Learned estimates of DFT results for materials that may not exist (not simulated directly):

With ML-DFT (r2SCAN), we obtain for rhombohedral Ba₂Fe₁₇ (space group R3̄m) a bulk modulus B of 86 GPa.

Calculations on orthorhombic HfTi₂N₄ (space group Cmcm) with ML-DFT (r2SCAN) yield a modulus of rigidity (G) of 166 GPa.